MgHgSeF [Pmma]
functional: ML-DFT (r2SCAN)
estimated electronic band gap: 0.8 eV